monolayer PtTe2 on NiTe2 / ML-r2SCAN+rVV10 / unrelaxed separation energy per unit area 0.40 J m⁻²
1L-GaS contacted by HfTe₂ / ML-r2SCAN+rVV10 / unrelaxed separation energy per unit area 0.22 J m⁻²
1L-α-In₂Se₃ (octahedral In down) contacted by Ti₂CCl₂ / ML-r2SCAN+rVV10 / unrelaxed separation energy per unit area 0.24 J m⁻²
1L-HfSe₂ contacted by NiSi₂(110) / ML-r2SCAN+rVV10 / unrelaxed separation energy per unit area 0.36 J m⁻²
1L-WSSe (Se side down) contacted by TiN(100) / ML-r2SCAN+rVV10 / unrelaxed separation energy per unit area 0.55 J m⁻²
1L-BiOCl contacted by Pd(110) / ML-r2SCAN+rVV10 / unrelaxed separation energy per unit area 0.83 J m⁻²
1L-antimonene contacted by Ti(0001) / ML-r2SCAN+rVV10 / unrelaxed separation energy per unit area 2.21 J m⁻²
monolayer ZrSe2 on Sb(0001) / ML-r2SCAN+rVV10 / unrelaxed separation energy per unit area 0.27 J m⁻²
1L-GaS contacted by Al(100) / ML-r2SCAN+rVV10 / unrelaxed separation energy per unit area 0.27 J m⁻²
1L-WSSe (Se side down) contacted by ZrSiS / ML-r2SCAN+rVV10 / unrelaxed separation energy per unit area 0.30 J m⁻²
1L-HfSe₂ contacted by Zn(0001) / ML-r2SCAN+rVV10 / unrelaxed separation energy per unit area 0.49 J m⁻²
1L-InSe contacted by Cu(111) / ML-r2SCAN+rVV10 / unrelaxed separation energy per unit area 0.76 J m⁻²